Pt3Pb2Te2 (space group Pmmn) / ML-r²SCAN+rVV10, quasi-harmonic to first order / αV/3 at room temperature (r2SCAN) 12.7 ×10⁻⁶ K⁻¹
monoclinic SnPb₅S₃N₂O₉ (space group Cc) / ML-r²SCAN, quasi-harmonic to first order / αV/3 at room temperature (r2SCAN) 15.6 ×10⁻⁶ K⁻¹
clathrate-I Sr₄Si₂₃ / ML-r²SCAN, quasi-harmonic to first order / αV/3 at room temperature (r2SCAN) 13.1 ×10⁻⁶ K⁻¹
monoclinic NiW₂O₇ (space group Cc) / ML-r²SCAN+U / mean linear CTE at room temperature 6.0 ×10⁻⁶ K⁻¹